Output of a DFT surrogate for real and hypothetical materials (not simulated directly).

junction between In0.6875Al0.3125As and Al0.6875Ga0.3125As0.625P0.375 grown on GaSb(001) by ML-HSE06+SOC (remark: this method failed a lab check) -> conduction band offset E_c(Al0.6875Ga0.3125As0.625P0.375) − E_c(In0.6875Al0.3125As) 0.26 eV
junction between GaSb and In0.25Al0.75As0.375Sb0.625 grown on AlAs0.25Sb0.75(001) by ML-HSE06+SOC (remark: this method failed a lab check) -> conduction band offset E_c(In0.25Al0.75As0.375Sb0.625) − E_c(GaSb) 0.27 eV
junction between AlAs and Al0.125Ga0.875As grown on InP(001) by ML-HSE06+SOC (remark: this method failed a lab check) -> conduction band offset E_c(Al0.125Ga0.875As) − E_c(AlAs) -0.27 eV
junction between In0.875Al0.125Sb and In0.25Al0.75As0.375Sb0.625 grown on GaSb(001) by ML-HSE06+SOC (remark: this method failed a lab check) -> conduction band offset E_c(In0.25Al0.75As0.375Sb0.625) − E_c(In0.875Al0.125Sb) 0.35 eV
junction between Al0.375Ga0.625P0.5Sb0.5 and Al0.25Ga0.75As grown on GaAs0.4375Sb0.5625(110) by ML-HSE06+SOC (remark: this method failed a lab check) -> conduction band offset E_c(Al0.25Ga0.75As) − E_c(Al0.375Ga0.625P0.5Sb0.5) -0.61 eV
junction between AlSb and In0.125Al0.5625Ga0.3125Sb grown on AlSb(001) by ML-HSE06+SOC (remark: this method failed a lab check) -> conduction band offset E_c(In0.125Al0.5625Ga0.3125Sb) − E_c(AlSb) -0.06 eV
junction between In0.8125Al0.1875As0.25P0.75 and InAs0.25P0.75 grown on GaSb(001) by ML-HSE06+SOC (remark: this method failed a lab check) -> conduction band offset E_c(InAs0.25P0.75) − E_c(In0.8125Al0.1875As0.25P0.75) -0.22 eV
junction between Ge and Si0.5625Ge0.4375 grown on AlAs(001) by ML-HSE06+SOC (remark: this method failed a lab check) -> conduction band offset E_c(Si0.5625Ge0.4375) − E_c(Ge) -0.31 eV
junction between In0.1875Al0.375Ga0.4375As and In0.3125Al0.125Ga0.5625As0.9375P0.0625 grown on InP(001) by ML-HSE06+SOC (remark: this method failed a lab check) -> conduction band offset E_c(In0.3125Al0.125Ga0.5625As0.9375P0.0625) − E_c(In0.1875Al0.375Ga0.4375As) -0.28 eV
junction between In0.5Ga0.5As and Al0.8125Ga0.1875Sb grown on AlAs(001) by ML-HSE06+SOC (remark: this method failed a lab check) -> conduction band offset E_c(Al0.8125Ga0.1875Sb) − E_c(In0.5Ga0.5As) 0.41 eV
junction between In0.125Ga0.875As0.1875Sb0.8125 and In0.6875Al0.3125As grown on InP(001) by ML-HSE06+SOC (remark: this method failed a lab check) -> conduction band offset E_c(In0.6875Al0.3125As) − E_c(In0.125Ga0.875As0.1875Sb0.8125) -0.37 eV
junction between In0.3125Ga0.6875As0.125Sb0.875 and GaP grown on In0.25Al0.75As(001) by ML-HSE06+SOC (remark: this method failed a lab check) -> conduction band offset E_c(GaP) − E_c(In0.3125Ga0.6875As0.125Sb0.875) -0.12 eV